Neural-network predictions (not calculations).

| compound | space group | method | result |
|---|---|---|---|
| BaVH3 | Cmcm, orthorhombic | ML-r2SCAN | formation energy -0.41 eV/atom |
| Zn2As2O4(OH)4·6H2O | P-1 | ML-r2SCAN and r2SCAN+rVV10 | electronic permittivity 2.61 |